ML estimates for materials that may not exist (not first-principles results).

Task: estimate the ML-HSE06 + spin-orbit coupling result for the AlAs1−xPx (x = 0.125)–InxAl1−xAs (x = 0.125) heterointerface, strained to GaAs (001) (remark: this method failed a lab check).
Answer: ΔEc (In0.125Al0.875As relative to AlAs0.875P0.125) 0.09 eV